ML-r²SCAN with HSE06 band edges gives La on c-BN(110) (remark: this method failed a lab check) an n-type Schottky barrier height of 2.59 eV.
ML-HSE06 with spin–orbit coupling predicts that In0.0625Al0.9375P/AlAs on GaP(001) (remark: this method failed a lab check) has a valence band offset of the first layer with respect to the second layer of -0.64 eV.
ML-r²SCAN+rVV10 gives the CuZn(110)–MoTe2 monolayer interface an unrelaxed work of adhesion of 0.70 J/m².
an ML model of a dielectric-dependent hybrid with spin–orbit coupling gives LaAl0.75Lu0.25O3/Sr0.5Pb0.5TiO3 on La0.5Y0.5ScO3(001) (remark: this method failed a lab check) a conduction band offset of the second layer with respect to the first layer of -2.59 eV.